Values estimated by a neural network for known or invented materials (not simulated directly):

[ML-HSE] SrB2S4 [I4/m], interstitial B (remark: further charges may be stable): transition level above valence band (+1/0) = 2.24 eV
[ML-DD-RSH-CAM] orthorhombic OsOCl₂ [Immm], H interstitial (remark: further charges may be stable): transition level above valence band (+1/0) = 1.26 eV
[ML-r²SCAN with HSE06 band edges] Sr2DyNbO6 [P21/c], V on Dy's site (remark: further charges may be stable; 4f levels left out): transition level above valence band (+1/0) = 3.00 eV
[ML-DD-RSH-CAM] monoclinic BaSe₂ [C2/c], F-for-Se substitution (remark: further charges may be stable): transition level above valence band (+1/0) = 0.63 eV
[ML-r²SCAN with HSE06 band edges] Ba2B4Se13 [P21/c], F on Se's site (remark: further charges may be stable): transition level above valence band (+1/0) = 0.67 eV
[ML-HSE] monoclinic Ag₂V₄O₁₁ [C2/m], H interstitial (remark: further charges may be stable): transition level above valence band (+1/0) = 1.73 eV
[ML-HSE] Cs4HfO4 [Ibam], O vacancy (remark: further charges may be stable): transition level above valence band (+1/0) = 2.97 eV
[ML-r²SCAN+rVV10 with HSE06 band edges] tetragonal AgMg₂InTe₄ [I-42m], vanadium-for-In substitution (remark: further charges may be stable): transition level above valence band (+1/0) = 0.20 eV
[ML-r²SCAN with HSE06 band edges] orthorhombic Ca₂Ge, N-for-Ge substitution (remark: further charges may be stable): transition level above valence band (+1/0) = 0.43 eV
[ML-r²SCAN with HSE06 band edges] tetragonal KNaWO₂F₄ [P4/nmm], Zr-for-O substitution (remark: further charges may be stable): transition level above valence band (+1/0) = 4.01 eV
[ML-r²SCAN with HSE06 band edges] monoclinic LaZr₃N₅ [C2/m], native Zr interstitial (remark: further charges may be stable): transition level above valence band (+1/0) = 1.30 eV
[ML-r²SCAN with HSE06 band edges] orthorhombic CaPdV₂O₇ [Imma], native Pd interstitial (remark: further charges may be stable): transition level above valence band (+1/0) = 1.16 eV
[ML-HSE] cubic SiC [F-43m], N-for-C substitution (remark: further charges may be stable): transition level above valence band (+1/0) = 2.20 eV
[ML-HSE] tetragonal BrCd₂AlO₄ [I-42m], Cd on the Br site (remark: further charges may be stable): transition level above valence band (+1/0) = 1.94 eV
[ML-r²SCAN with HSE06 band edges] cubic Bi₂S₃ [Ia-3], O-for-Bi substitution (remark: further charges may be stable): transition level above valence band (+1/0) = 0.72 eV
[ML-DD-RSH-CAM] monoclinic NiO₂ [C2/c], Br-for-O substitution (remark: further charges may be stable): transition level above valence band (+1/0) = 1.47 eV
[ML-r²SCAN with HSE06 band edges] CdZnTe2 [Pmn21], interstitial H (remark: further charges may be stable): transition level above valence band (+1/0) = 0.90 eV
[ML-r²SCAN with HSE06 band edges] monoclinic BiAsO₄ [P2₁/c], O vacancy defect (remark: further charges may be stable): transition level above valence band (+1/0) = 1.76 eV
[ML-r²SCAN with HSE06 band edges] orthorhombic Cu₂CdSnSe₂S₂ [Fmm2], Mg-for-Cu substitution (remark: further charges may be stable): transition level above valence band (+1/0) = 0.85 eV
[ML-HSE] Cd3Te2Se [Cc], F on Se's site (remark: further charges may be stable): transition level above valence band (+1/0) = 1.44 eV
[ML-HSE] GeS2 [P42/nmc], S on Ge's site (remark: further charges may be stable): transition level above valence band (+1/0) = 0.78 eV
[ML-HSE] tetragonal Sc₂NbVIr₄Sb₄ [I-4], Se-for-vanadium substitution (remark: further charges may be stable): transition level above valence band (+1/0) = 1.10 eV
[ML-r²SCAN with HSE06 band edges] monoclinic Bi₃MnO₇ [Pm], Mn vacancy defect (remark: further charges may be stable): transition level above valence band (+1/0) = 0.60 eV
[ML-r²SCAN+rVV10 with HSE06 band edges] LiMnS2 [Pnnm], Mn on Li's site (remark: further charges may be stable): transition level above valence band (+1/0) = 1.41 eV
[ML-HSE] ThNBr [P4/nmm], Nb on Th's site (remark: further charges may be stable): transition level above valence band (+1/0) = 1.74 eV
[ML-HSE] Si5O(PO4)6 [R-3], Mn on Si's site (remark: further charges may be stable): transition level above valence band (+1/0) = 0.63 eV
[ML-HSE] monoclinic BaSc₂Si₃O₁₀ [P2₁/m], Zr-for-Sc substitution (remark: further charges may be stable): transition level above valence band (+1/0) = 5.57 eV
[ML-HSE] orthorhombic K₃InSb₂ [Ibam], Sb on the K site (remark: further charges may be stable): transition level above valence band (+1/0) = 0.52 eV
[ML-r²SCAN with HSE06 band edges] trigonal GeC [P3m1], native Ge interstitial (remark: further charges may be stable): transition level above valence band (+1/0) = 1.98 eV
[ML-r²SCAN+rVV10 with HSE06 band edges] orthorhombic RbAgSe₄ [P2₁2₁2₁], F-for-Se substitution (remark: further charges may be stable): transition level above valence band (+1/0) = 0.46 eV
[ML-HSE] monoclinic K₂GeTe₃ [C2/m], Te on the K site (remark: further charges may be stable): transition level above valence band (+1/0) = 0.75 eV
[ML-r²SCAN with HSE06 band edges] rhombohedral ordered Al₀.₅Ga₀.₅P [R3m], native P interstitial (remark: further charges may be stable): transition level above valence band (+1/0) = 0.96 eV